Estimated by a model fitted to DFT

At the ML-predicted HSE level, the Sn–Y complex (Sn$_{Ga}$–Y$_{Ga}$) in GaN shows a binding energy (positive if they attract) (between neutral defects) of -0.03 eV.